These calculated values have been blurred a little, so none is exact

Within approximate HSE06, a nearest-neighbor pair of a V_Si vacancy and Mg substituting for Si in 4H-SiC (remark: Mg_Si–v_Si(0) can rearrange into a lower defect; Mg_Si–v_Si can rearrange into a lower defect) is found to have a +1/0 thermodynamic level (from VBM) of 0.4 eV.
Within approximate HSE06, the first-neighbour pair formed by Cd on the Ga sublattice and Be at a site normally held by Ga in wurtzite GaN is found to have a transition level above valence band (-1/-2) of 1.28 eV.
Within approximate HSE06, a nearest-neighbor pair of chlorine on the oxygen site and carbon substituting for oxygen in monoclinic ZrO2 (remark: a level of C_O–Cl_O may be missing) is found to have a thermodynamic +4/+3 level above the valence band of 2.41 eV.
Within approximate HSE06, the Ca-on-Hf substitution and Nb substituting for Hf on neighbouring sites in monoclinic HfO2 is found to have a -1/-2 ionization level above the VBM of 4.22 eV.
Within approximate HSE06, an oxygen interstitial in quartz (SiO2) (space group P3221) is found to have a transition level above valence band (0/-1) of 4.19 eV.
Te at a Si site next to an O atom at an interstitial site in Si-I was studied in approximate HSE06, where its +1/0 level relative to the VBM equals 1.12 eV.
Within approximate HSE06, substitutional Be on the Al sublattice paired with a Zr atom occupying an Al site in wurtzite AlN is found to have a 0/-1 level relative to the VBM of 5.36 eV.
Within approximate HSE06, the O interstitial as a nearest neighbour of one Mg atom in place of a host Zn atom in crystalline InGaZnO4, with Ga and Zn ordered in rows is found to have a +2/+1 level relative to the VBM of 0.12 eV.
A vacant Mo site beside Nb at a Mo site in bulk 2H-MoS2 was studied in approximate HSE06, where its 0/-1 level, VBM-referenced equals -0.09 eV.
Within approximate HSE06, a missing O atom in ZrSiO4 (space group I41/amd) is found to have a -1/-2 level, VBM-referenced of 6.21 eV.
A V_Al vacancy next to an extra, interstitial hydrogen atom in α-Al2O3 (space group R-3c) was studied in approximate HSE06 (remark: the host may rearrange around v_Al–H_i(+2); the host may rearrange around v_Al–H_i(+1)), where its +2/+1 charge-state transition energy above the VBM equals 0.92 eV.
Ga on Hf's site next to Ta on Hf's site in HfZrO4 (space group Pc) (an ordered alloy) was studied in approximate HSE06, where its E(0/-1) − E_VBM equals 4.6 eV.